ML estimates for known or invented materials (not calculations).

[ML-DFT (r2SCAN)] Rb₂Cd₂(SO₄)₃ [P-1]: shear modulus G = 18.5 GPa